Machine-learning estimates, not calculations

When the cubic C(100)/monoclinic ZrSe₃(001) interface is calculated with ML-predicted r²SCAN+rVV10, the work per unit area to separate the interface into two free surfaces is 1.23 J/m2. We ran ML-predicted r²SCAN+rVV10 on the monoclinic Ni₃Sn₄(201̄)/orthorhombic HfTe₅(010) interface and found that its work per unit area to separate the interface into two free surfaces is 0.74 J/m2. When Ag(001)/CaF₂(110) is calculated with ML-predicted r²SCAN+rVV10 (remark: this method failed a lab check: a work of adhesion's change between two substrates), the reversible work per unit area to separate the interface into two free surfaces is 0.52 J/m2. We ran ML-predicted r²SCAN+rVV10 on the cubic TiW(111) [bcc (111)]/orthorhombic MoO₃(100) interface (remark: this method failed a lab check: work of separation) and found that its work per unit area to separate the interface into two free surfaces is 4.68 J/m2. When P63mc CdS(10-10) on P4/nbm BaAl2Te4(100) is calculated with ML-predicted r²SCAN+rVV10, the work per unit area to separate the interface into two free surfaces is 0.28 J/m2. When Pbcn CaNb2O6(100) on P63mc InN(10-10) is calculated with ML-predicted r²SCAN+rVV10, the work per unit area to separate the interface into two free surfaces is 1.21 J/m2. We ran ML-predicted r²SCAN+rVV10 on the W(110) [Im3̄m]/tetragonal CoPt(101) interface and found that its work per unit area to separate the interface into two free surfaces is 5.06 J/m2. We ran ML-predicted r²SCAN+rVV10 on the cubic Mo(100)/orthorhombic YGe(001) interface and found that its work per unit area to separate the interface into two free surfaces is 3.25 J/m2.